Estimated by a model fitted to DFT

We ran surrogate r2SCAN+rVV10 on hexagonal MnSb(10-11)/trigonal CaZn2As2(10-11) (remark: this method failed a lab check: work of separation) and found that its work of separation is 1 J/m².
When trigonal IrGe4(0001)/orthorhombic CoGe2(110) is calculated with surrogate r2SCAN+rVV10, the work of separation is 2.7 J/m².
When orthorhombic Ti6Ge5(110)/fluorite-type DyH2(110) is calculated with surrogate r2SCAN+rVV10, the work of separation is 1.9 J/m².
When orthorhombic FeAl6(001)/hexagonal YGa2(0001) is calculated with surrogate r2SCAN+rVV10, the work of separation is 2.5 J/m².
When Cmcm CaAg(010) on R-3m RbYS2(10-14) is calculated with surrogate r2SCAN+rVV10 (remark: this method failed a lab check: work of separation), the work of separation is 0.9 J/m².
When orthorhombic Ru2Si(001)/L12 NbRh3(100) is calculated with surrogate r2SCAN+rVV10, the work of separation is 4.6 J/m².
When tetragonal CrO2(110)/tetragonal InGaAs2(100) [zincblende (110)] is calculated with surrogate r2SCAN+rVV10 (remark: this method failed a lab check: work of separation), the work of separation is 0.8 J/m².
We ran surrogate r2SCAN+rVV10 on tetragonal Ta2Si(101)/rhombohedral RbLuO2(10-14) (remark: this method failed a lab check: work of separation) and found that its work of separation is 1 J/m².
When the Al(001)–C(001) (diamond type) interface is calculated with surrogate r2SCAN+rVV10 (remark: this method failed its lab check), the work of separation is 2.7 J/m².
We ran surrogate r2SCAN+rVV10 on tetragonal Ni2B(110)/orthorhombic PtSi(100) and found that its work of separation is 4.4 J/m².
When the Pd(111)–MnP-type NiSi(111) interface is calculated with surrogate r2SCAN+rVV10 (remark: this method has passed no lab check, and failed one on pairs that react), the work of separation is 4 J/m².
When cubic YSb(100)/cubic MnO(100) is calculated with surrogate r2SCAN+rVV10 (remark: this method failed a lab check: work of separation), the work of separation is 1.1 J/m².
We ran surrogate r2SCAN+rVV10 on Pnma SrH2(100) on R-3m RbDyO2(10-14) and found that its work of separation is 0.8 J/m².
We ran surrogate r2SCAN+rVV10 on P63/mmc Ta2GaC(0001) on R-3m MgB9N(10-11) (remark: this method failed a lab check: work of separation) and found that its work of separation is 4.4 J/m².
When the Li(110)–lithium niobate-type LiNbO3(11−20) interface is calculated with surrogate r2SCAN+rVV10 (remark: this method failed a lab check: a work of adhesion's change between two substrates), the work of separation is 1.7 J/m².
We ran surrogate r2SCAN+rVV10 on the Y(0001)–Si-terminated W5Si3-type Mo5Si3(110) interface (remark: this method has passed no lab check, and failed one on pairs that react) and found that its work of separation is 3.1 J/m².